Approximate values from a learned model for possibly hypothetical materials (not first-principles results).

Compound & Symmetry & Theory & Result \\
\hline
Hg3Ta2(PO4)F10 & Fdd2 & ML-r2SCAN+rVV10 & estimated min. direct gap 1.31 eV \\
monoclinic C14H10Br2N2 & P21/c & ML-r2SCAN+rVV10 shifted to the HSE06 gap & zero-frequency electronic birefringence Δn(0) 0.49 \\